## ErFeO3 in Pnma
ML-HSE06 results
electronic contribution to the dielectric constant: 4.95

## KRbSrP₂O₇ in C2/m, monoclinic
ML-HSE06 results
electronic contribution to the dielectric constant: 2.38

## K₄AgPO₄ in P2₁/m, monoclinic
ML-r2SCAN results
electronic contribution to the dielectric constant from r2SCAN: 3.26

## BaSrCuNiC₄O₁₂ in C2/c, monoclinic
ML-r²SCAN+U and HSE06 results
electronic contribution to the dielectric constant: 2.85